The numbers that follow are not calculations or measurements: all are machine-learned estimates of what the specified method would give. Some random noise has been added.

Based on ML-estimated HSE06, the interstitial trapping energy (energy before capture minus energy after, neutral charge states throughout) for an extra Na atom between lattice sites added to the Sb2V cluster in silicon is estimated at about 1.9 eV.
For a system consisting of silicon with substitutional Ru on the Si site sitting right next to Bi on the Si sublattice, the ML-estimated HSE06 neutral-pair binding energy (positive when the pair is more stable than its separate neutral parts) is 1.5 eV.
The value we adopt for the ML-estimated HSE06 binding energy of the added interstitial of interstitial Al attached to a vacancy decorated with two Bi on adjacent substitutional sites in germanium (remark: all defects neutral) is 3.7 eV.
For a system consisting of a dopant-vacancy complex of composition BeGaV in silicon, the ML-estimated HSE06 total association energy (energy released when the vacancy and all dopants come together, all species neutral) is 2.9 eV.
Question: For a defect pair in Ge with Zr at an interstitial site next to P on the Ge sublattice, what is the binding energy (neutral pair relative to its separate neutral parts, positive if bound) in ML-estimated HSE06? Answer: 0.64 eV.
According to ML-estimated HSE06, the neutral-pair binding energy for one Be atom in place of a host Si atom paired with one Sc atom in place of a host Si atom at nearest-neighbour distance in SiGe equals 0.15 eV.
Here the total association energy (energy released when the vacancy and all dopants come together, all species neutral) for a vacancy with three Mg and one C on neighbouring lattice sites in silicon is given by ML-estimated HSE06 as 4.5 eV.
When a defect pair in SiGe, ordered as zinc blende (the real alloy is random) with one S atom in an interstitial position next to the Na_Si substitutional defect is treated with ML-estimated HSE06, the pair binding energy (energy of the isolated neutral defects minus that of the neutral pair) is 2.53 eV.
Turning to one O atom in an interstitial position immediately neighbouring an extra Zr atom between lattice sites in Si, the ML-estimated HSE06 defect binding energy (pair and separate parts all uncharged, positive means bound) amounts to 0.6 eV.
